| Formula | Symmetry | Case | Theory | WF [eV] |
|---|---|---|---|---|
| monoclinic Co₃ZnGa₃ | C2/m, #12 | (201̄)-oriented surface | ML-r2SCAN | 4.4 |
| tetragonal Lu₂Au₂Sn | P4₂/mnm, #136 | (110)-oriented surface | ML-r2SCAN | 4.0 |
| tetragonal Hf₅Fe₄Ru | P4/mmm, #123 | (100)-oriented surface | ML-r2SCAN | 3.8 |
| monoclinic Ra₈IrO₂ | C2/m, #12 | (021)-oriented surface | ML-r2SCAN+rVV10 | 2.3 |